| Compound | Space group | Method | Result |
|---|---|---|---|
| AgGe3PSe3S2 | P-1 | ML-r²SCAN+rVV10 | heat of formation -0.24 eV atom⁻¹ |
| Hf(HF)(HCO3)15(XeF2)12(CO3)Xe3F7 | Cm | ML-HSE06 | predicted band gap 3.89 eV |